ML estimates (not first-principles results).

Compound & Symmetry & Method & Estimated lowest direct bandgap [eV] \\
\hline
Be3GeTe5 & P1 & ML-DFT-HSE06 & 1.44 \\
silver chloroplatinate & P$\bar{1}$ & ML-DFT-HSE06 & 2.54 \\